A fitted model's guesses (not simulated directly)

ML-HSE06 run on monoclinic Sc3Te2S in #12 finished: predicted band gap = 0.00 eV
ML-HSE06 run on triclinic Y2MgTiNbAs in #1 finished: predicted band gap = 0.00 eV
ML-HSE06 run on triclinic Rb3SrAmV2O9 in #1 finished: predicted band gap = 3.07 eV
ML-HSE06+D3 run on rhombohedral SrMg2Bi2 in #166 finished: predicted band gap = 0.99 eV
ML-HSE06 run on orthorhombic LiCdFeO3 in #44 finished: predicted band gap = 2.88 eV
ML-HSE06 run on triclinic C18H24CuN6O6 in #2 finished: predicted band gap = 3.79 eV
ML-HSE06 run on rhombohedral MnAuS2 in #166 finished: predicted band gap = 0.03 eV
ML-HSE06 run on orthorhombic Sb3AsH8F12 in #24 finished: predicted band gap = 5.81 eV